orthorhombic ScAlO3 (space group Pnma), interstitial hydrogen (H_{i}), growth conditions most conducive to defect formation by ML-r2SCAN with HSE06 band edges (remark: further charges may be stable) → E_form (EF at midgap) 2.05 eV
a-Zr–Ta (79 at.% Zr and 21 at.% Ta) by ML-r²SCAN (remark: a learned potential made the glass) → formation energy 0.17 eV atom⁻¹
cubic Ru2AlSi (space group Fm-3m), (110) surface by ML-RPBE → DFT (RPBE) adsorption energy for H* -0.39 eV
orthorhombic BeCl2 (space group Ibam), oxygen dopant on a chlorine site (O_{Cl}) by ML-HSE (remark: further charges may be stable) → donor level (1+/0) above Ev 1.25 eV
1T-TaSe2/1L arsenene junction by ML-r2SCAN+rVV10 → unrelaxed separation energy per unit area 0.28 J m-2
monoclinic GaRh3O6 (space group Pc), oxygen monovacancy (V_{O}) by ML-HSE (remark: further charges may be stable) → donor level (1+/0) above Ev 0.67 eV
WRu3 (space group P63/mmc), (10-16) surface by ML-r²SCAN → work function φ 4.64 eV
non-crystalline TiNbOx (Ti:Nb = 59:41) by ML-r2SCAN+rVV10 (remark: a learned potential made the glass) → formation energy -3.09 eV atom⁻¹
tetragonal Ba5Y8Zn4O21 (space group I4/m) by ML-r²SCAN → G 65 GPa
Ca5CGe9O24 (space group Cm) by ML-HSE → predicted energy band gap 3.59 eV
tetragonal MgHgSn2As4 (space group I-4), carbon dopant on an arsenic site (C_{As}) by ML-r2SCAN+rVV10 with HSE06 band edges (remark: further charges may be stable) → acceptor level (0/1-) above Ev 0.00 eV
tetragonal Cu16Cd7NiO32 (space group I-4) by ML-r2SCAN+U → hole mass 5.2 m₀
Sc5Sn3 deposited on Si(110) by ML-r²SCAN → interfacial energy 0.15 J m-2
orthorhombic CsZnScS2Se (space group Cmcm) by ML-r2SCAN+rVV10 → predicted energy band gap 2.07 eV
crystalline HfTaC2/a-HfO2 interface, with 4.5 interfacial O atoms per nm² by ML-r²SCAN (remark: a learned potential made the glass; this method failed a lab check) → effective metal work function 3.61 eV
BaAg5(0001) [P6/mmm] contact on ThCu2P2(0001) [P-3m1] by ML-r2SCAN+rVV10 with HSE06 band edges (remark: this method failed a lab check) → n-type SBH -0.05 eV
Sn(100)/1L HfSe2 junction by ML-r2SCAN+rVV10 with HSE06 band edges (remark: this method failed a lab check) → n-type SBH 0.23 eV
HfPo2Cl12 (space group Fdd2) by ML-r2SCAN+rVV10 → hole mass 6.4 m₀
orthorhombic YAlO3 (space group Pna2_1), migration of the oxygen vacancy, ion charge: -2, path: the easiest by ML-HSE06 on a learned potential's paths → barrier height for migration 0.60 eV
monoclinic Al2CrInTeAu14 (space group P2_1/m) by ML-r²SCAN → ΔHf -0.14 eV atom⁻¹
triclinic BaGa2GeSe6 (space group P1) by ML-r2SCAN, quasi-harmonic to first order → r2SCAN-calculated average linear thermal expansivity at T = 300 K 14.4 ×10⁻⁶ K⁻¹
interface of InxGa1−xAs (x = 0.9375) with Al0.1875Ga0.8125As0.25Sb0.75, coherently strained to (001)-oriented InP by ML-HSE06 with spin–orbit coupling (remark: this method failed a lab check) → Ec(second layer) - Ec(first layer) 0.97 eV
tetragonal ZrTiNi (space group P4/nmm) by ML-r²SCAN → ħω_p 3.72 eV
Ca2Si(100) [Pnma]/LiCoO2(0001) [R-3m] heterojunction, coincidence cell 2 by ML-r2SCAN+rVV10 with HSE06 band edges → Ev(film) - Ev(substrate) 3.50 eV